Neural-network predictions (not calculations):

amorphous Al60B19Hf12Si9 oxynitride with 17% N
functional: ML-r²SCAN+rVV10
remark: a learned potential made the glass
formation energy: -2.8 eV/atom

Dy2S3 (dysprosium sulfide) (Ia-3, cubic), Dy interstitial (Dy(i))
functional: ML-HSE06
remark: further charges may be stable; 4f levels left out
transition level above valence band (+1/0): 3.0 eV

Ag2CuAsO4 (P1, triclinic), Si-on-As substitution (SiAs)
functional: ML-HSE06
remark: further charges may be stable
transition level above valence band (0/-1): 0.3 eV

Cr (Im-3m, cubic), Nb at infinite dilution
functional: ML-r2SCAN
heat of solution from its element: 0.8 eV

ScNbC2 (scandium niobium carbide) (P4/nmm, tetragonal)
functional: ML-r2SCAN
predicted band gap: 0.0 eV

AgZrTeO6 (C2/c), (001) surface, from the bulk band edges
functional: ML-HSE06
ionization energy: 7.8 eV

InNb3N2 (P63/mmc), (10-10) surface
functional: ML-r2SCAN
work function: 3.7 eV

Tl2MoO3 (thallium molybdenum oxide) (P-1, triclinic), (1-11)-oriented surface
functional: ML-r2SCAN
surface energy: 0.2 J/m2